Approximate values from a learned model for real and hypothetical materials:

| compound | space group | method | shear modulus [GPa] |
|---|---|---|---|
| LaSc2Si2Pt | P-1 | ML-r2SCAN+rVV10 | 52 |
| Ba2Cu(BO3)2 | C2/m | ML-r2SCAN meta-GGA | 29.0 |
| EuZn2Sb2 | P-3m1 | ML-r2SCAN meta-GGA | 21.3 |
| ScPtMg | P-62m | ML-r2SCAN meta-GGA | 24.0 |